Estimated by a model fitted to DFT

cubic LuRh2(100) with a fcc copper(111) overlayer
functional: ML-estimated r²SCAN+rVV10
interfacial work of separation: 3.31 J/m2

rhombohedral arsenic(0001) with a hexagonal Pt2Si3(0001) overlayer
functional: ML-estimated r²SCAN+rVV10
interfacial work of separation: 1.71 J/m2

hexagonal tungsten carbide (10-11) with a hexagonal aluminum diboride (0001) overlayer
functional: ML-estimated r²SCAN+rVV10
interfacial work of separation: 4.33 J/m2

aluminum(111) on magnesium titanate (10−14)
functional: ML-estimated r²SCAN+rVV10
remark: this method failed a lab check: a work of adhesion's change between two substrates
interfacial work of separation: 0.91 J/m2

I4/mcm Hf2Si(101) on C2/c Pd5B2(100)
functional: ML-estimated r²SCAN+rVV10
interfacial work of separation: 4.27 J/m2

tetragonal Pd4Se(100) with a cubic LaRu2(100) overlayer
functional: ML-estimated r²SCAN+rVV10
interfacial work of separation: 3.85 J/m2

orthorhombic antimony selenide (100) with a tetragonal copper(I) sulfide (101) overlayer
functional: ML-estimated r²SCAN+rVV10
interfacial work of separation: 0.52 J/m2

Pnma LaAsTe(001) on 4H SiC(11-20)
functional: ML-estimated r²SCAN+rVV10
interfacial work of separation: 1.16 J/m2